# Estimates from a network trained on simulations for real and hypothetical materials (not first-principles results)

Formula	Method	Remark	Hole barrier from the first layer into the second [eV]
interface of Ga0.6875In0.3125P with Ge0.21875Si0.78125 grown on ZnS0.375Se0.625(110)	ML-HSE06 + spin-orbit coupling	this method failed a lab check	-0.43